Estimates, from a fitted model

# ML-estimated highest zone-centre phonon frequency [cm⁻¹]
Cs3Sb2Br8.94N0.06: 259
R-3m HgNa4As2: 267
Sr2CdGe2S6O: 649
SrNb2S6: 428
Ho1.9Dy0.1CF2: 604
Mg2As1.26P0.74O7: 1172
NdTmO3: 615
FeGeAl2O6: 854
AgFe2Cl5O: 586
Pnma KAs2: 285
ZnH4Ba2(BrO2)2: 2729
SmSbO4: 749
Fe0.93Co0.07Se: 278
Al6Cl: 404
C2/c TlSbBr4: 188
PICl6: 565
Lu2NiO5Sr: 777
MoCoCa2O6: 785
Cs2H21C6N11: 3565
SnTe2: 173
Cl15Fe2Hf2Pr: 362
TaC8: 1526
AsS0.8Te0.2: 352
LiBr0.29Cl0.71: 229